## Li6NBr3 (space group Ibca), Ru on Li's site
ML-r²SCAN with HSE06 band edges results
remark: further charges may be stable
transition level below conduction band (0/-1): 0.38 eV